Estimates for ideal, clean interfaces

Task: estimate the surrogate r2SCAN+rVV10 result for P63/mmc Ti2AlC(0001) on P-3m1 Ag2F(10-10).
Answer: separation work 4.43 J m⁻²

Q: What does surrogate r2SCAN+rVV10 give for P-3m1 Ge2As2Te5(0001) on I41/amd YVO4(100)?
A: The separation work is 0.34 J m⁻².

Q: What does surrogate r2SCAN+rVV10 give for a film of boron suboxide (0001) (R$\bar{3}$m) on titanium dioxide (101) (P4$_2$/mnm)?
A: The separation work is 3.23 J m⁻².

Task: estimate the surrogate r2SCAN+rVV10 result for tantalum(110) in contact with divanadium carbide (111) (remark: this method has passed no lab check, and failed one on pairs that react).
Answer: ideal work of separation (W$_{sep}$) 4.5 J m⁻²

Task: estimate the surrogate r2SCAN+rVV10 result for a film of indium borate (10$\bar{1}$1) (R$\bar{3}$c) on iridium trifluoride (01$\bar{1}$2) (R$\bar{3}$c).
Answer: separation work 1.37 J m⁻²

Task: estimate the surrogate r2SCAN+rVV10 result for a film of NbGa$_3$(001) (I4/mmm) on YZn(100) (Pm$\bar{3}$m).
Answer: separation work 2.81 J m⁻²

Task: estimate the surrogate r2SCAN+rVV10 result for nickel(001) in contact with niobium monoxide (110) (remark: this method has passed no lab check, and failed one on pairs that react).
Answer: ideal work of separation (W$_{sep}$) 3.81 J m⁻²

Task: estimate the surrogate r2SCAN+rVV10 result for a film of RbPrSe$_2$(0001) (R$\bar{3}$m) on dysprosium oxytelluride (101) (I4/mmm).
Answer: separation work 0.4 J m⁻²

Task: estimate the surrogate r2SCAN+rVV10 result for a film of SrPd$_2$(100) (Fd$\bar{3}$m) on potassium tetrafluoroaluminate (001) (P4/mbm) (remark: this method failed a lab check: work of separation).
Answer: separation work 0.78 J m⁻²

Task: estimate the surrogate r2SCAN+rVV10 result for a film of SiC$_2$N$_4$(100) (Pn$\bar{3}$m) on copper gallium oxide (01$\bar{1}$2) (R$\bar{3}$m).
Answer: separation work 0.94 J m⁻²

Q: What does surrogate r2SCAN+rVV10 give for a film of MgAu(100) (Pm$\bar{3}$m) on HgCdTe$_2$(001) (P$\bar{4}$m2) [zincblende (100)] (remark: this method failed a lab check: work of separation)?
A: The separation work is 1.22 J m⁻².

Q: What does surrogate r2SCAN+rVV10 give for a film of hafnium triselenide (10$\bar{1}$) (P2$_1$/m) on hafnium oxide (100) (P4$_2$/nmc)?
A: The separation work is 0.87 J m⁻².